formula, symmetry, theory, predicted band gap [eV]
monoclinic H4La6N2P5, #12, ML-rev-vdW-DF2, 0.0
cubic GeMg23Y6, #225, ML-r2SCAN, 0.0
triclinic AlPSi6, #1, ML-rev-vdW-DF2, 0.5
LiGaThCl6, P-1, ML-r²SCAN+rVV10, 3.5
monoclinic C17H17NO4Zn, #5, ML-rev-vdW-DF2, 3.3
orthorhombic AgN4Re2, #40, ML-r2SCAN, 0.0
triclinic Al3EuLa4Lu3O16, #2, ML-r²SCAN+U, 0.9
rhombohedral As2In7LaSb2Sn7Y, #166, ML-r2SCAN, 0.0